Task: estimate the ML-r2SCAN meta-GGA result for Li<sub>2</sub>Al<sub>2</sub>SO<sub>5</sub> (space group Cmcm) (temperature: 300 K).
Answer: constant-volume volumetric heat capacity ρc_v 2.52 MJ/(m³ K)

Q: What does ML-r2SCAN meta-GGA give for a neutral O monovacancy in scandium nickel oxide ScNiO<sub>2</sub> (space group P4/nmm) (O-rich)?
A: The unrelaxed E<sub>form</sub> is 5.6 eV.

Task: estimate the ML-r2SCAN meta-GGA result for Sr2Pd3Cu (space group R-3m).
Answer: unscreened free-carrier plasma energy ħω_p 3.96 eV

Q: What does ML-r2SCAN meta-GGA give for the Sc-Hf-Fe-Pb compound Sc<sub>3</sub>Hf<sub>3</sub>FePb<sub>2</sub> (space group P-62m)?
A: The sound velocity v<sub>T</sub> (shear mode) is 2.22 km s⁻¹.

Q: What does ML-r2SCAN meta-GGA give for Zr5PdP3 (space group P63/mcm)?
A: The ε<sub>2</sub> at 3 eV excluding the intraband (Drude) term is 12.7.

Q: What does ML-r2SCAN meta-GGA give for the cadmium samarium hafnium arsenide Cd<sub>2</sub>SmHfAs<sub>4</sub> (space group P2/m)?
A: The visible light transmittance of a 10 nm film is 36.8 %.

Q: What does ML-r2SCAN meta-GGA give for the Sc-Co-Ga compound ScCo<sub>47</sub>Ga<sub>16</sub> (space group Fmm2)?
A: The predicted band-gap energy (incl. SOC) is 0.00 eV.

Task: estimate the ML-r2SCAN meta-GGA result for the La-Ni-Tl compound La<sub>4</sub>Ni<sub>3</sub>Tl (space group Pmm2).
Answer: net magnetic moment μ 0.001 Bohr magnetons per atom

Task: estimate the ML-r2SCAN meta-GGA result for the Ni-Pd-Pt compound NiPd<sub>3</sub>Pt<sub>28</sub> (space group Cmcm).
Answer: optical absorption per unit volume of a small spherical particle in water between 700 and 1350 nm 2.04 μm²/μm³

Task: estimate the ML-r2SCAN meta-GGA result for the Sc-Mg-In compound Sc<sub>2</sub>Mg<sub>3</sub>In (space group R-3m).
Answer: lowest of the three principal unscreened plasma energies 3.87 eV

Task: estimate the ML-r2SCAN meta-GGA result for CsSr<sub>2</sub>Ni<sub>2</sub>Ir<sub>4</sub>Ge<sub>2</sub>B<sub>2</sub>As<sub>2</sub> (space group I4/mmm).
Answer: volume 19.6 A^3/atom

Q: What does ML-r2SCAN meta-GGA give for the Sr-Mg-Au compound SrMg<sub>9</sub>Au<sub>2</sub> (space group I4<sub>1</sub>/amd)?
A: The spectral width of the indefinite-permittivity range is 0.000 eV.